ML-r²SCAN with HSE06 band edges predicts that a tellurium dopant on a nitrogen site (Te(N)) in MoN2 (Fd-3m) (remark: further charges may be stable) has a transition level above valence band (+1/0) of 1.08 eV.